Estimated by a model fitted to DFT

| crystal | system | method | stabilization energy of the pair in C_i(+4) + O_i(0) → C_i–O_i(+4) [eV] |
|---|---|---|---|
| bixbyite In2O3 | single O interstitial with a single C interstitial as its nearest neighbour | surrogate HSE06 | 0.74 |